The numbers that follow are not calculations or measurements: all are machine-learned estimates of what the specified method would give. Some random noise has been added.

With exchange and correlation described by ML-HSE, the E_bind (isolated defects minus complex) for neutral pair from neutral constituents for a titanium interstitial next to substitutional beryllium on the gallium site (Ti(i)–Be(Ga)) in IGZO (P2/m, ordered mixed crystal) is 4.59 eV.
Next is Ba on Si's site next to interstitial Na in 4H-SiC (P63mc), where ML-HSE puts the binding energy (positive if they attract) (between neutral defects) at 2.98 eV.
Note that the ML-HSE interstitial-to-cluster binding energy for interstitial Na trapped by the Se4V cluster in diamond cubic Si (Fd-3m) (remark: all defects neutral) is about 2.1 eV.
System: the interface between Pt₃Sn(111) and CaF₂(111) containing 9.0e14 S atoms per square centimetre (remark: this method failed a lab check: a work of adhesion's change between two substrates); functional: ML-r²SCAN+rVV10; relaxed separation work (lower of the values for leaving the impurity on the film or on the substrate): 0.3 J m-2.
Using ML-r²SCAN+rVV10, we find that the relaxed work of separation (impurity left on the energetically preferred surface) for the Sr(111)/Ta₂C(011̄1) stack with 1.44 ML of F between the layers (remark: this method has passed no lab check, and failed one on pairs that react) is 1.5 J m-2.
We consider a single B atom replacing Si placed at the VPt₃ (relaxed from COD 2311011)-on-SiGe(100) interface (remark: an idealized interface), for which the ML-r²SCAN interfacial segregation energy (energy at the preferred interface site, taking the semiconductor interior as zero) is 0.0 eV.
When a pair made of the vanadium interstitial and an arsenic-on-zinc substitution in monoclinic InGaZnO₄ (IGZO) (P2/m, #10, an ordered alloy) is treated with ML-HSE, the E_b for neutral defects (energy cost of separating the pair) is 1.5 eV.
Our ML-r²SCAN estimate of the bulk-to-interface segregation energy for a single Zn interstitial where Re meets Si(110) (remark: an idealized interface) is about -1.7 eV.
